ML-r2SCAN+rVV10 predicts that C54-structured TiSi2(001) covered by Co(0001) (remark: this method failed a lab check) has an ideal work of separation (W_sep) of 4.1 J/m2.
ML-r²SCAN gives a MoAl5/diamond(110) Schottky contact an interface energy of 3.5 J/m2.
ML-HSE06 predicts that In on Cd's site in CdBe2Se3 (Cc) (remark: further charges may be stable) has an acceptor ionization energy (0/-1) of 2.7 eV.
ML-r2SCAN+rVV10 with HSE06 band edges predicts that P4/nmm BiOCl(001) on Fm-3m TmN(100) (remark: 4f levels left out) has a valence band offset of the film with respect to the substrate of -3.6 eV.
ML-r²SCAN gives trigonal Ta-Mo-Zr compound TaMo3Zr8 (P3m1, #156) a K0 of 129 GPa.
ML-r²SCAN predicts that Se-doped Ti at 800 K has an intergranular segregation free energy of -0.6 eV.
ML-r2SCAN+rVV10 with HSE06 band edges predicts that ZnSe(100)/Sr2Ta2O7(010) has a valence band offset of the film with respect to the substrate of 2.9 eV.
ML-r2SCAN+U gives orthorhombic AlInFe2W3O14 (Pna21, #33) a shear modulus of 49 GPa.
ML-r²SCAN gives Ti4MoSe4 (I4/m) a ΔEf of -1.1 eV atom⁻¹.
ML-r2SCAN+rVV10 gives tetragonal indium gallium aluminum antimonide InGaAl2Sb4 (101) (I-4, #82) a VBM depth below vacuum of 4.9 eV.
ML-r²SCAN gives tetragonal Nb-Zn-In-Ga compound Nb2Zn18In3Ga6 (P4/mmm, #123) a shear modulus of 37 GPa.
an ML model of the study of adsorption in HSE06 (starting from r2SCAN's structures) gives tetragonal Fe-Ir-Zn compound FeIr2Zn9 (1112) (I4/mmm, #139) a ΔE_C* (HSE06) of 3.0 eV.